# Learned estimates of DFT results for materials that may not exist (not simulated directly)

At the ML-r2SCAN level, CdAl₂GeS₆ (space group P1) (at 300 kelvin) shows a 50% thermal conductivity accumulation frequency of 32.1 cm⁻¹.
At the ML-r2SCAN with HSE06's shift level, a-HfBOxNy (Hf:B = 64:36, O:N = 86:14) (remark: a learned potential made the glass; this method failed a lab check) shows a refractive index at a wavelength of 633 nm of 2.027.